compound & symmetry & method & remark & highest zone-center phonon [cm⁻¹] \\
\hline
Lu2CdSe4 & Fd-3m & ML-r²SCAN0 & without LO-TO splitting & 221 \\
Tl2VFe2Mo4O18 & P-3 & ML-r²SCAN+U & without LO-TO splitting & 980 \\